Machine-learning estimates, not calculations

According to surrogate DFT-HSE06, a pair made of interstitial vanadium and sulfur on the oxygen site in cubic yttrium(III) oxide has an association energy (energy released on pairing) for S_O⁻¹ + vanadiumᵢ⁻¹ → (S_O–vanadiumᵢ)⁻² of 0.52 eV. At the ML-predicted DFT-r2SCAN level, diffusion of aluminum-site hafnium via aluminum vacancies in wurtzite aluminium nitride (P6₃mc, hexagonal) (q = -2) shows a migration barrier of 2.72 eV. According to ML-estimated DFT-HSE06, the sulfur–molybdenum complex (Sᵢ–Mo_Zn) in sphalerite (zinc(II) sulfide) (remark: shallow levels aren't counted) has a (-1/-2) defect level above the top of the valence band of 3.37 eV. According to ML-estimated DFT-HSE06, the magnesium–carbon complex (Mg_B–C_B) in h-boron nitride (remark: shallow levels aren't counted) has a (0/-1) defect level above the top of the valence band of 4.92 eV. At the ML-estimated DFT-HSE06 level, Ga on Si's site next to Sn on Si's site in β-Si3N4 (P63/m) shows an association energy (energy released on pairing) for Ga_Si⁰ + Sn_Si⁰ → (Ga_Si–Sn_Si)⁰ of 0.01 eV. According to ML-DFT-HSE06, Nb on Ge's site next to interstitial N in rutile GeO2 (P42/mnm) (remark: shallow levels aren't counted) has a (+3/+2) defect level above the top of the valence band of 0.54 eV. According to ML-estimated DFT-HSE06, the scandium–hafnium complex (Sc_Ga–Hf_Ga) in hexagonal gallium(III) nitride has an association energy (energy released on pairing) for Hf_Ga⁺¹ + Sc_Ga⁰ → (Hf_Ga–Sc_Ga)⁺¹ of 0.1 eV. At the ML-estimated DFT-HSE06 level, a F dopant on an O site adjacent to a B dopant on a Zn site in B4 zinc oxide shows an association energy (energy released on pairing) for EF at the VBM of -0.25 eV. According to surrogate DFT-HSE06, the zirconium–lutetium complex (Zr_In–Lu_In) in bixbyite indium sesquioxide has an association energy (energy released on pairing) for EF at midgap of 0.06 eV. According to estimated DFT-HSE06, the sodium–carbon complex (Naᵢ–C_N) in orthorhombic disilicon dinitride oxide (Cmc2₁, orthorhombic) (remark: shallow levels aren't counted) has a (0/-2) defect level above the top of the valence band of 6.08 eV. At the ML-estimated DFT-HSE06 level, the nitrogen–beryllium complex (N_Si–Be_Si) in 4H-carborundum shows an association energy (energy released on pairing) for Be_Si⁻² + N_Si⁺¹ → (Be_Si–N_Si)⁻¹ of 1.41 eV. According to surrogate DFT-HSE06, P migration by the vacancy mechanism in Al2O3 (R-3c) (corundum, on O's site, paired with a vacancy of O, charge +1) has a migration barrier of 2.73 eV. At the ML-predicted DFT-HSE06 level, the nickel–fluorine complex (Niᵢ–F_S) in 2H-tungsten disulphide (remark: shallow levels aren't counted) shows a (0/-1) defect level above the top of the valence band of 1.3 eV. At the ML-estimated DFT-HSE06 level, C on Hf's site next to Si on Hf's site in monoclinic HfO2 (P21/c) shows an association energy (energy released on pairing) for C_Hf⁺² + Si_Hf⁺¹ → (C_Hf–Si_Hf)⁺³ of 1.18 eV. At the ML-estimated DFT-HSE06 level, the niobium–magnesium complex (Nb_Ti–Mg_Ti) in anatase (titania) shows an association energy (energy released on pairing) for Mg_Ti⁰ + Nb_Ti⁺¹ → (Mg_Ti–Nb_Ti)⁺¹ of 0.12 eV. At the ML-DFT-HSE06 level, the oxygen–fluorine complex (Oᵢ–F_O) in low quartz (silicon dioxide) (remark: shallow levels aren't counted) shows a (0/-1) defect level above the top of the valence band of 2.4 eV. At the ML-predicted DFT-HSE06 level, Mg on Ga's site next to W on Ga's site in beta-Ga2O3 (C2/m) (remark: shallow levels aren't counted) shows a (+1/0) defect level above the top of the valence band of 2.81 eV. According to ML-estimated DFT-HSE06, the lithium–lanthanum complex (Liᵢ–La_Zr) in monoclinic zirconium oxide has an association energy (energy released on pairing) for Fermi level at the host's own trapped hole's level of 0.02 eV. At the ML-predicted DFT-HSE06 level, the nitrogen–titanium complex (Nᵢ–Ti_Zr) in monoclinic ordered Hf₀.₅Zr₀.₅O₂ (Pc, monoclinic) (an ordered alloy) shows an association energy (energy released on pairing) for Ti_Zr⁰ + Nᵢ⁻¹ → (Ti_Zr–Nᵢ)⁻¹ of 0.33 eV. At the ML-predicted DFT-HSE06 level, interstitial titanium (Tiᵢ) diffusion in diamond-cubic carbon (Fd-3m, cubic) (q = +1) shows a migration barrier of 2.33 eV. At the surrogate DFT-HSE06 level, the zinc–copper complex (Zn_Si–Cu_Si) in zincblende Si₀.₅Ge₀.₅ (an ordered alloy) shows an association energy (energy released on pairing) for Cu_Si⁻¹ + Zn_Si⁻¹ → (Cu_Si–Zn_Si)⁻² of 0.08 eV. According to ML-estimated DFT-HSE06, the titanium–magnesium complex (Ti_Cu–Mg_Cu) in cuprite dicopper oxide has an association energy (energy released on pairing) for Mg_Cu⁰ + Ti_Cu⁺¹ → (Mg_Cu–Ti_Cu)⁺¹ of 0.24 eV. According to ML-predicted DFT-r2SCAN, interstitial palladium (Pdᵢ) diffusion in rutile stannic oxide (P4₂/mnm, tetragonal) (q = 0) has a migration barrier of 0.37 eV. According to ML-estimated DFT-HSE06, Ga on P's site next to Zr on In's site in zinc-blende InP (F-43m) has an association energy (energy released on pairing) for Ga_P⁻¹ + Zr_In⁺¹ → (Ga_P–Zr_In)⁰ of 0.59 eV.